# Approximate values from a learned model for real and hypothetical materials (not first-principles results)

Within ML-r2SCAN+rVV10, ZnMoB4C16N16 (P-3m1, #164) is found to have a bulk elastic modulus of 21.8 GPa.
Ga migration by the interstitial mechanism in InGa3N4 (P-4m2) (charge: 3, path: the easiest) was studied in ML-r2SCAN on a learned potential's paths, where its migration barrier equals 1.14 eV.